Estimated by a model fitted to DFT

surrogate HSE06 run on polar orthorhombic HfO2, Y on Hf's site next to interstitial Cr finished: energy lowering upon pairing, Y_Hf(-1) + Cr_i(+4) → Y_Hf–Cr_i(+3) = 0.93 eV
ML-predicted HSE06 run on 3C-SiC, Mg-on-C substitution with Al on the Si sublattice as its nearest neighbour (remark: shallow levels aren't counted) finished: ε(+3/+2) above the valence band maximum = 0.02 eV